Surrogate-model predictions

Within ML-estimated HSE06, the copper–nitrogen complex (Cu_{i}–N_{i}) in m-hafnium(IV) oxide (remark: shallow levels aren't counted) is found to have a charge-state transition level (0/+1) referenced to the VBM of 2.53 eV.

Within surrogate HSE06, Ge on Zn's site next to Na on Zn's site in zinc-blende ZnSe in F-43m (remark: shallow levels aren't counted) is found to have a charge-state transition level (-1/+1) referenced to the VBM of 1.78 eV.

The barium–beryllium complex (BaGa–BeGa) in monoclinic gallium sesquioxide was studied in surrogate HSE06 (remark: shallow levels aren't counted), where its charge-state transition level (0/+1) referenced to the VBM equals 0.97 eV.

The strontium–vacancy complex (SrAl–VAl) in α-aluminum(III) oxide in R-3c, #167 was studied in estimated HSE06 (remark: shallow levels aren't counted), where its charge-state transition level (0/+1) referenced to the VBM equals 1.2 eV.

Within ML-predicted HSE06, the copper–tungsten complex (CuCa–WCa) in fluorite calcium difluoride (remark: shallow levels aren't counted) is found to have an acceptor ionization energy (-1/0) of 6.94 eV.

Within ML-predicted HSE06, the beryllium–nitrogen complex (Be_{Ga}–N_{i}) in wurtzite gallium mononitride in P6_3mc, #186 (remark: shallow levels aren't counted) is found to have an acceptor ionization energy (-1/0) of 2.65 eV.

The aluminum–chromium complex (Al_{Si}–Cr_{i}) in α-quartz silicon(IV) oxide in P3_221, #154 was studied in ML-predicted HSE06 (remark: shallow levels aren't counted), where its acceptor ionization energy (-1/0) equals 5.92 eV.

The aluminum–magnesium complex (AlIn–MgGa) in InGaZnO4 (indium gallium zinc oxide) in P2/m, #10 (modeled as an ordered alloy) was studied in surrogate HSE06 (remark: shallow levels aren't counted), where its acceptor ionization energy (-1/0) equals 0.54 eV.

Within surrogate HSE06, the magnesium–scandium complex (MgAl–ScAl) in 2H-aluminium nitride (remark: shallow levels aren't counted) is found to have an acceptor ionization energy (-1/0) of 0.72 eV.

Ga on Zr's site next to interstitial N in monoclinic ZrO2 in P21/c was studied in surrogate HSE06 (remark: shallow levels aren't counted), where its charge-state transition level (0/+1) referenced to the VBM equals 2.39 eV.

Within surrogate HSE06, the magnesium–phosphorus complex (MgLa–PLa) in rhombohedral perovskite lanthanum aluminium oxide (remark: shallow levels aren't counted) is found to have a charge-state transition level (+1/+2) referenced to the VBM of 0.35 eV.

The chlorine–nitrogen complex (Cl_{O}–N_{i}) in wurtzite zinc monoxide in P6_3mc, #186 was studied in estimated HSE06 (remark: shallow levels aren't counted), where its charge-state transition level (0/+1) referenced to the VBM equals 0.89 eV.

Within ML-estimated HSE06, the magnesium–chromium complex (Mg_{Al}–Cr_{i}) in cubic aluminium arsenide (remark: shallow levels aren't counted) is found to have a charge-state transition level (0/+1) referenced to the VBM of 0.8 eV.

P on Ti's site next to interstitial F in rutile TiO2 in P42/mnm was studied in estimated HSE06 (remark: shallow levels aren't counted), where its charge-state transition level (+1/+2) referenced to the VBM equals 0.43 eV.

Within surrogate HSE06, C on Si's site next to Ti on Si's site in 4H-SiC in P63mc (remark: shallow levels aren't counted) is found to have an acceptor ionization energy (-1/0) of 2.83 eV.

The silver–niobium complex (AgY–NbY) in cubic yttrium sesquioxide in Ia-3, #206 was studied in estimated HSE06 (remark: shallow levels aren't counted), where its acceptor ionization energy (-1/0) equals 4.05 eV.

Within estimated HSE06, the copper–tin complex (CuIn–SnIn) in cubic diindium trioxide (remark: shallow levels aren't counted) is found to have a charge-state transition level (0/+1) referenced to the VBM of 0.95 eV.

Within ML-HSE06, the gallium–beryllium complex (Ga_{Si}–Be_{i}) in zinc-blende SiGe (modeled as an ordered alloy) (remark: shallow levels aren't counted) is found to have a charge-state transition level (-1/+1) referenced to the VBM of 0.77 eV.

Within ML-estimated HSE06, W on B's site next to Zr on B's site in BN in F-43m (remark: shallow levels aren't counted) is found to have an acceptor ionization energy (-1/0) of 5 eV.

Within ML-predicted HSE06, the nitrogen–sodium complex (N_{O}–Na_{i}) in cubic scandium sesquioxide in Ia-3, #206 (remark: shallow levels aren't counted) is found to have a charge-state transition level (+2/+3) referenced to the VBM of 1.55 eV.

Ca on Si's site next to W on Si's site in ZrSiO4 in I41/amd was studied in ML-predicted HSE06 (remark: shallow levels aren't counted), where its acceptor ionization energy (-1/0) equals 4.12 eV.

The sulfur–scandium complex (SO–ScSi) in Si2N2O (disilicon dinitride oxide) in Cmc2_1, #36 was studied in ML-HSE06 (remark: shallow levels aren't counted), where its acceptor ionization energy (-1/0) equals 2.2 eV.

Within surrogate HSE06, Ag on Mg's site next to Sr on Mg's site in MgO in Fm-3m (remark: shallow levels aren't counted) is found to have a charge-state transition level (0/+1) referenced to the VBM of 0.76 eV.

Mn on Zr's site next to interstitial K in HfZrO4 in Pc (an ordered alloy) was studied in surrogate HSE06 (remark: shallow levels aren't counted), where its charge-state transition level (0/+1) referenced to the VBM equals 1.71 eV.